BTiN2 [#123], B/Ti site exchange, charge: 0 by ML-r²SCAN => close anti-site pair energy 1.69 eV
Ga2ZrF6 [#164], Ga/F site exchange, charge: 0 by ML-r²SCAN+rVV10 => close anti-site pair energy 3.67 eV